ML-r2SCAN meta-GGA gives monoclinic strontium cyanate (010) in Cc a surface energy of 0.7 J/m2. ML-r2SCAN meta-GGA gives hexagonal BiRe4Zr9 (10-10) in P6_3/mmc a surface energy of 1.6 J/m2.